Q: What does ML-DD-RSH-CAM give for substitutional Sb on the Sn site (SbSn) in tetragonal Ag₂MgSnS₄ (I-4) (remark: further charges may be stable)?
A: The (0/1−) level relative to the valence band maximum is 2.2 eV.

Task: estimate the ML-r²SCAN result for hexagonal Ca₆AlP₅ (P6₃/mcm) (at 300 K).
Answer: lattice contribution to thermal conductivity in the isotopically pure limit 2.3 W/(m K)

Q: What does ML-HSE give for a-Ga–Ge–Sb–Te (23 at.% Ga, 14 at.% Ge, 15 at.% Sb and 48 at.% Te) (remark: a learned potential made the glass)?
A: The estimated energy gap excluding band tails is 1.5 eV.

Q: What does ML-r2SCAN+rVV10 with HSE06 band edges give for CaCrO₄(110) (I4₁/amd) on top of MoO₃(100) (Pnma)?
A: The barrier height for holes going from the film to the substrate is 1.2 eV.

Task: estimate the ML-r²SCAN result for the (31-1) surface plane of monoclinic Bi₃LaTa₁₂O₃₆ (Cm).
Answer: specific surface energy 1.0 J/m^2

Q: What does an ML model of a learned potential give for amorphous Sc67Ti23Si10 oxide?
A: The volumetric mass density is 3.8 g/cm3.

Task: estimate the ML-r²SCAN result for orthorhombic IrPt₂Ga₈ (Pbam).
Answer: intrinsic resistivity at 300 K 38 μΩ-cm

Q: What does ML-r²SCAN give for AlLa on amorphous SiO2 (remark: a learned potential made the glass)?
A: The work per unit area to separate the interface without relaxation is 2.1 J/m^2.